- Dy3NiAlS7 (dysprosium nickel aluminum sulfide) (P63, #173), (10-10) facet, from the bulk band edges: ML-DFT (r2SCAN) (remark: 4f levels left out) electron affinity 4.18 eV
- Sr2MgTeO6(010) surface (P21/c, #14), from the bulk band edges: ML-hybrid DFT (HSE06) electron affinity 2.92 eV
- AgBeGaO3 (silver beryllium gallium oxide) (R3m, #160), (11-20) facet, from the bulk band edges: ML-DFT (r2SCAN) electron affinity 3.92 eV
- Co5O6 (cobalt oxide) (C2/m, #12), (131) facet, from the bulk band edges: ML-DFT (r2SCAN) electron affinity 4.11 eV
- RhTaO4 (rhodium tantalum oxide) (I41md, #109), (100) facet, from the bulk band edges: ML-DFT (r2SCAN) electron affinity 5.10 eV
- B(101) surface (P43212, #96), from the bulk band edges: ML-hybrid DFT (HSE06) electron affinity 3.54 eV
- Co2Ni2AgTe5O16(110) surface (Pbcn, #60), from the bulk band edges: ML-hybrid DFT (HSE06) electron affinity 3.11 eV
- SiS2(001) surface (P21/c, #14), from the bulk band edges: ML-hybrid DFT (HSE06) electron affinity 3.25 eV
- MgHgTe2 (magnesium mercury telluride) (I-42d, #122), (001) facet, from the bulk band edges: ML-hybrid DFT (HSE06) electron affinity 4.41 eV
- GaP (gallium phosphide) (P63mc, #186), (10-10) facet, from the bulk band edges: ML-r²SCAN+rVV10 electron affinity 3.60 eV
- CaNi3O4 (calcium nickel oxide) (Pm-3n, #223), (100) facet, from the bulk band edges: ML-hybrid DFT (HSE06) electron affinity 1.97 eV
- Zn2MnO3 (zinc manganese oxide) (Cm, #8), (112) facet, from the bulk band edges: ML-DFT (r2SCAN) electron affinity 4.36 eV